Ba3TaAs3O (space group Pnma) was studied in ML-r²SCAN+rVV10 and r²SCAN, where its electron polaron binding equals 31 meV.